ML estimates for materials that may not exist:

1. β-Al0.75In0.25GaO3/β-Al0.5Ga1.5O3 on β-In0.25Ga1.75O3(−201): an ML model of a dielectric-dependent hybrid + SOC (remark: this method failed a lab check) electron barrier from the first layer into the second -0.2 eV
2. junction between CaGe₀.₅Zr₀.₅O₃ and AgNbO₃ on KTa₀.₅Nb₀.₅O₃(001): an ML model of a dielectric-dependent hybrid + SOC (remark: this method failed a lab check) electron barrier from the first layer into the second -2.9 eV
3. junction between β-In₀.₅Al₁.₅O₃ and β-Al₁.₂₅In₀.₅Ga₀.₂₅O₃ on β-AlGaO₃(001): an ML model of a dielectric-dependent hybrid + SOC (remark: this method failed a lab check) electron barrier from the first layer into the second -0.4 eV
4. junction between β-Ga₀.₅Al₁.₅O₃ and β-Ga₁.₂₅Al₀.₇₅O₃ on β-Al₀.₅Ga₁.₅O₃(010): an ML model of a dielectric-dependent hybrid + SOC (remark: this method failed a lab check) electron barrier from the first layer into the second -0.7 eV
5. junction between CaSn₀.₇₅Hf₀.₂₅O₃ and SrHf₀.₅Zr₀.₅O₃ on AgNbO₃(001): an ML model of a dielectric-dependent hybrid + SOC (remark: this method failed a lab check) electron barrier from the first layer into the second 0.6 eV
6. β-Al1.25Ga0.75O3/β-Al0.5In0.25Ga1.25O3 on β-Ga2O3(001): an ML model of a dielectric-dependent hybrid + SOC (remark: this method failed a lab check) electron barrier from the first layer into the second -0.9 eV
7. β-Al0.5In0.25Ga1.25O3/β-Al0.75Ga1.25O3 on β-AlIn0.25Ga0.75O3(−201): an ML model of a dielectric-dependent hybrid + SOC (remark: this method failed a lab check) electron barrier from the first layer into the second 0.3 eV
8. junction between LaSc₀.₅Al₀.₅O₃ and CaSnO₃ on SrTiO₃(001): an ML model of a dielectric-dependent hybrid + SOC (remark: this method failed a lab check) electron barrier from the first layer into the second -2.1 eV
9. junction between β-Ga₀.₅Al₁.₅O₃ and β-Ga₀.₇₅Al₁.₂₅O₃ on β-Al₀.₅In₀.₅GaO₃(010): an ML model of a dielectric-dependent hybrid + SOC (remark: this method failed a lab check) electron barrier from the first layer into the second -0.2 eV
10. junction between PbHf₀.₇₅Zr₀.₂₅O₃ and LaLu₀.₇₅Sc₀.₂₅O₃ on Sr₀.₅Pb₀.₅SnO₃(001): an ML model of a dielectric-dependent hybrid + SOC (remark: this method failed a lab check) electron barrier from the first layer into the second 2.8 eV
11. junction between BaGe₀.₅Sn₀.₅O₃ and KSb₀.₅Nb₀.₅O₃ on LaScO₃(001): an ML model of a dielectric-dependent hybrid + SOC (remark: this method failed a lab check) electron barrier from the first layer into the second 2.0 eV
12. YScO3/Ba0.5Pb0.5SnO3 on LaScO3(001): an ML model of a dielectric-dependent hybrid + SOC (remark: this method failed a lab check) electron barrier from the first layer into the second -3.3 eV